| compound | space group | theory | εs |
|---|---|---|---|
| cubic Mn2 O7 Sc2 | Fd3̄m | ML-r2SCAN+U and HSE06 | 25 |
| monoclinic Ag24 As7 P1 S32 | Cm | ML-r2SCAN meta-GGA | 12 |
| monoclinic Mg1 O4 P1 | P2/c | ML-r2SCANh | 6.5 |
| ScOF | C2/m | ML-r2SCAN meta-GGA | 11 |
| monoclinic Ag1 Ge1 Te3 Zn1 | P2₁/c | ML-r2SCAN and r2SCAN+rVV10 | 12 |
| rhombohedral Br1 H2 Sc1 | R3̄m | ML-r2SCAN and r2SCAN+rVV10 | 15 |
| Tl2Cd2CuCl8 | C2/m | ML-r2SCAN and r2SCAN+rVV10 | 12 |
| olivine-type CaMnGeO₄ | - | ML-r2SCAN+U and HSE06 | 9 |
| tetragonal Mn1 O8 Ti3 | P4̄m2 | ML-r2SCANh | 34 |
| Bi4Te3S3 | R3m | ML-r2SCAN and r2SCAN+rVV10 | 66 |
| rhombohedral Mg8 O4 S1 Se3 | R3m | ML-r2SCAN and r2SCAN+rVV10 | 9 |
| Mn2GeS3 | P-1 | ML-r2SCAN+U and HSE06 | 22 |
| orthorhombic Al1 O4 Sb1 | Cmmm | ML-r2SCAN meta-GGA | 10 |
| BaGaSi4O3N5 | Cmc21 | ML-r2SCAN meta-GGA | 12 |
| triclinic Cl2 F5 Np1 | P1̄ | ML-r2SCAN meta-GGA | 7 |
| NdTaO4 | P-31m | ML-r2SCAN meta-GGA | 18 |
| monoclinic Ag3 B1 F24 Rh4 Sr3 | P2₁ | ML-r2SCANh | 7 |
| hexagonal As2 Te3 | P6₃ | ML-r2SCAN+rVV10 | 19 |
| monoclinic O4 Sn1 Ti1 | P2₁ | ML-r2SCANh | 32 |
| BaSn(PO4)2 | C2/m | ML-DFT (PBEsol) | 10 |
| Ba7SrU4Fe4O24 | Fm-3m | ML-r2SCAN+U and HSE06 | 25 |
| tetragonal Lu2 Mn1 O4 | P4₂/mbc | ML-HSE06 hybrid DFT | 13 |
| rhombohedral Li1 Mg3 O6 Sb1 | R3̄c | ML-r2SCAN meta-GGA | 14 |
| hexagonal Ba5 Cl4 O18 Sr5 Ta4 | P6₃/mmc | ML-r2SCAN, with PBEsol+U's ε∞ | 15 |